compound & symmetry & method & density of states at the Fermi level [per eV per atom] \\
\hline
MgNiP & #62 & ML-DFT-r2SCAN & 0.440 \\
V$_5$Rh$_4$Pd & #123 & ML-DFT-r2SCAN & 0.93 \\
Zr6TiZn6Ni2 & P4mm & ML-DFT-r2SCAN & 0.558 \\
CaCo$_2$GeP & #107 & ML-DFT-r2SCAN & 0.455 \\
La3Ni2Mg2 & C2/m & ML-DFT-r2SCAN & 0.78 \\
BaCuNiAs2 & P4/nmm & ML-r2SCAN+rVV10 & 0.405 \\
Ba$_8$PdSc$_2$Zn & #10 & ML-DFT-r2SCAN & 0.85 \\
Co$_2$Zr$_3$Ga$_2$N$_3$ & #139 & ML-DFT-r2SCAN & 0.320 \\
Y$_4$AgC$_3$ & #194 & ML-DFT-r2SCAN & 0.322 \\
Zn$_5$Ni$_6$Sn$_5$Pd$_6$ & #67 & ML-DFT-r2SCAN & 0.424 \\
Co$_5$Sr & #65 & ML-DFT-r2SCAN & 0.74 \\
PuRu$_2$O$_7$ & #24 & ML-DFT-r2SCAN & 0.148 \\